{"compound": "tetragonal K2RbNa4Li2Br3O3", "space_group": "#123", "method": "ML-r2SCAN+rVV10", "hole effective mass [m₀]": 2.87}
{"compound": "K2TiO2(O2)", "space_group": "C2/c", "method": "ML-r²SCAN", "hole effective mass [m₀]": 8.2}
{"compound": "NaMgSbSe2S", "space_group": "C2/m", "method": "ML-r2SCAN+rVV10", "hole effective mass [m₀]": 0.71}
{"compound": "rhombohedral Tl4Y3ScS8", "space_group": "#166", "method": "ML-r²SCAN", "hole effective mass [m₀]": 0.35}
{"compound": "orthorhombic SrLa3TlIO14", "space_group": "#35", "method": "ML-r²SCAN", "hole effective mass [m₀]": 5.8}
{"compound": "SbICl2", "space_group": "P-1", "method": "ML-r2SCAN+rVV10", "hole effective mass [m₀]": 2.35}
{"compound": "monoclinic GdHfTa2AlO10", "space_group": "#14", "method": "ML-r²SCAN", "hole effective mass [m₀]": 4.4}
{"compound": "orthorhombic O9H12N4S2", "space_group": "#43", "method": "ML-r2SCAN+rVV10", "hole effective mass [m₀]": 18.8}
{"compound": "orthorhombic KMnO(PO4)", "space_group": "#36", "method": "ML-r2SCAN+U", "hole effective mass [m₀]": 5.0}
{"compound": "triclinic BaMg4O5", "space_group": "#2", "method": "ML-r²SCAN", "hole effective mass [m₀]": 2.05}
{"compound": "trigonal RbGeRhBr6", "space_group": "#149", "method": "ML-r2SCAN+rVV10", "hole effective mass [m₀]": 10.9}
{"compound": "monoclinic C6H13O3PSe", "space_group": "#9", "method": "ML-r2SCAN+rVV10", "hole effective mass [m₀]": 9.7}